Machine-learning estimates for materials that may not exist

ML-r²SCAN run on C5Ga7Ir7N7Th4Y7 (space group Cmm2) finished: elastic constant (C11) = 279 GPa
ML-r²SCAN run on CrPt6Te (space group P4/mmm) finished: elastic constant (C11) = 262 GPa
ML-r²SCAN run on Li3O (space group P-3m1) finished: elastic constant (C11) = 99 GPa
ML-r²SCAN run on CoNb2Ti8V (space group P6/mmm) finished: elastic constant (C11) = 213 GPa
ML-r2SCAN+rVV10 and r2SCAN run on In2Se2Te (space group I41md) finished: elastic constant (C11) = 39 GPa
ML-r²SCAN run on Dy4Se9Sr3 (space group R32) finished: elastic constant (C11) = 88 GPa
ML-r²SCAN run on LaNiZn (space group P-62m) finished: elastic constant (C11) = 104 GPa
ML-r2SCAN+rVV10 run on MgTe5Zn4 (space group P3m1) finished: elastic constant (C11) = 80 GPa